Estimates for ideal, clean interfaces

Q: What does surrogate r2SCAN+rVV10 give for P42/mnm MoO2(100) on P4/nmm ZrS(001)?
A: The separation work is 0.9 J/m².

Task: estimate the surrogate r2SCAN+rVV10 result for C2/m Pt3Si(10-1) on I-4 Zr3Te(100).
Answer: separation work 4.1 J/m²

Task: estimate the surrogate r2SCAN+rVV10 result for Pt(111)/V-terminated V2AlC(0001) (remark: this method has passed no lab check, and failed one on pairs that react).
Answer: ideal work of separation (W_sep) 6.3 J/m²

Task: estimate the surrogate r2SCAN+rVV10 result for SiO2(101) [I-42d] with an AlTaO4(010) overlayer.
Answer: separation work 2.6 J/m²

Task: estimate the surrogate r2SCAN+rVV10 result for YPt2(110) with a CoSi2(110) overlayer.
Answer: separation work 3.4 J/m²

Task: estimate the surrogate r2SCAN+rVV10 result for I4/mmm Ba2ZnN2(001) on Fm-3m AgBr(110).
Answer: separation work 0.8 J/m²

Q: What does surrogate r2SCAN+rVV10 give for Ta2Si(101) with a Ti3InN(100) overlayer?
A: The separation work is 3.8 J/m².

Q: What does surrogate r2SCAN+rVV10 give for Pt3Si(10-1) with a ZrGe2(010) overlayer?
A: The separation work is 3.3 J/m².

Q: What does surrogate r2SCAN+rVV10 give for Mo3Si(100) with a Gd2BiO2(001) overlayer?
A: The separation work is 2.9 J/m².

Q: What does surrogate r2SCAN+rVV10 give for P63/mmc NbSe2(0001) on I4/mcm CoSn2(100)?
A: The separation work is 0.8 J/m².

Task: estimate the surrogate r2SCAN+rVV10 result for Cs2HgO2(001) with a Ti3SiC2(10-12) overlayer (remark: this method failed a lab check: work of separation).
Answer: separation work 1.2 J/m²

Q: What does surrogate r2SCAN+rVV10 give for PbS(110) with a HoTl(110) overlayer (remark: this method failed a lab check: work of separation)?
A: The separation work is 1.5 J/m².

Q: What does surrogate r2SCAN+rVV10 give for Ba3SnO(110) with a Co2MnSi(110) overlayer?
A: The separation work is 1.2 J/m².

Q: What does surrogate r2SCAN+rVV10 give for hexagonal GaN(11-20) with a MgAg(110) overlayer (remark: this method failed a lab check: work of separation)?
A: The separation work is 1.9 J/m².

Q: What does surrogate r2SCAN+rVV10 give for Cmcm LaRh(111) on Pm-3m SrMg(100)?
A: The separation work is 1.6 J/m².

Q: What does surrogate r2SCAN+rVV10 give for ZrRh3(100) with a TiN(100) overlayer?
A: The separation work is 2.7 J/m².

Q: What does surrogate r2SCAN+rVV10 give for TaTe2(20-1) with an IrO2(100) overlayer?
A: The separation work is 0.5 J/m².

Q: What does surrogate r2SCAN+rVV10 give for Pm-3m TlBr(100) on Fm-3m CaF2(110)?
A: The separation work is 0.3 J/m².

Task: estimate the surrogate r2SCAN+rVV10 result for Na2Se(110) with a trigonal SiO2(01-11) overlayer.
Answer: separation work 1.7 J/m²

Task: estimate the surrogate r2SCAN+rVV10 result for NiO(100) with a cubic GeTe(100) overlayer.
Answer: separation work 0.8 J/m²

Task: estimate the surrogate r2SCAN+rVV10 result for Cu(110) with a ZrRh3(100) overlayer.
Answer: separation work 3.6 J/m²

Task: estimate the surrogate r2SCAN+rVV10 result for Ag3Sn(100) with a Ti3Ge(110) overlayer.
Answer: separation work 2.2 J/m²

Q: What does surrogate r2SCAN+rVV10 give for Ir2Si(010) with an YRh2(110) overlayer?
A: The separation work is 4.4 J/m².

Task: estimate the surrogate r2SCAN+rVV10 result for Ta2C(10-10) with a Cd(10-11) overlayer.
Answer: separation work 3.1 J/m²

Q: What does surrogate r2SCAN+rVV10 give for CoAl(110)/Li2O(111) (remark: this method failed a lab check: a work of adhesion's change between two substrates)?
A: The ideal work of separation (W_sep) is 0.6 J/m².

Q: What does surrogate r2SCAN+rVV10 give for CaZn2As2(10-11) with an α-W(111) overlayer (remark: this method failed a lab check: work of separation)?
A: The separation work is 2.2 J/m².

Q: What does surrogate r2SCAN+rVV10 give for R-3m AgInO2(01-12) on P21/c ZrO2(11-1)?
A: The separation work is 1.5 J/m².

Q: What does surrogate r2SCAN+rVV10 give for monoclinic ZrO2(11-1) with a Ti9Se2(010) overlayer (remark: this method failed a lab check: work of separation)?
A: The separation work is 2.1 J/m².

Q: What does surrogate r2SCAN+rVV10 give for Al(111)/Sr-terminated SrSnO3(010) (remark: this method failed a lab check: a work of adhesion's change between two substrates)?
A: The ideal work of separation (W_sep) is 1.3 J/m².

Q: What does surrogate r2SCAN+rVV10 give for F-43m BAs(111)B on I41/amd ScPO4(100)?
A: The separation work is 1.1 J/m².

Task: estimate the surrogate r2SCAN+rVV10 result for P-6m2 WC(10-10) on Immm Li2PdO2(011) (remark: this method failed a lab check: work of separation).
Answer: separation work 0.7 J/m²

Task: estimate the surrogate r2SCAN+rVV10 result for Ba5Sb4(100) with a BP(100) overlayer.
Answer: separation work 1.6 J/m²